# Learned estimates of DFT results for possibly hypothetical materials (not first-principles results)

[ML-r²SCAN] amorphous Al41Zr32Hf20Nb7 oxide (remark: a learned potential made the glass): static dielectric constant = 16.8
[ML-r2SCAN+rVV10] tetragonal K2HgO2 (001) on a tetragonal SnO2 (100) substrate, fit 2 (remark: this method failed a lab check): work of separation = 0.39 J/m²
[ML-r²SCAN] orthorhombic Cu2GeSe2S (space group Imm2, orthorhombic): shear modulus = 30.6 GPa
[ML-r²SCAN] trigonal Au2CuScO2 (space group P-3, trigonal): bulk modulus = 133 GPa
[ML-r²SCAN] triclinic WRh10PtMoCuV2 (space group P-1, triclinic): formation energy = -0.29 eV/atom
[ML-r²SCAN] melt-quenched amorphous HfO2–ZrO2–SrO (59 mol% HfO2, 30 mol% ZrO2, 11 mol% SrO) (remark: a learned potential made the glass): static dielectric constant = 19.5
[ML-r²SCAN] hexagonal RhPt3Pd4Sn4Ca5 (space group P-6m2, hexagonal): bulk modulus = 88 GPa
[ML-r²SCAN] triclinic NiNb3Ti8Hf3Ca (space group P1, triclinic): formation energy = 0.03 eV/atom
[ML-r2SCAN+rVV10] CuFeP2Se6 bilayer (remark: this method failed a lab check): work of separation = 0.281 J/m²
[ML-r2SCAN+rVV10] melt-quenched amorphous ZnO–Al2O3 (77.3 mol% ZnO, 22.7 mol% Al2O3) (remark: a learned potential made the glass): density = 4.46 g/cm³
[ML-r²SCAN] melt-quenched amorphous La0.81Al0.19O0.98N0.35 (remark: a learned potential made the glass): static dielectric constant = 25.9
[ML-r2SCAN+rVV10] monoclinic BiZnF5 (space group C2/c, monoclinic) (remark: without LO-TO splitting): highest zone-center phonon = 522 cm-1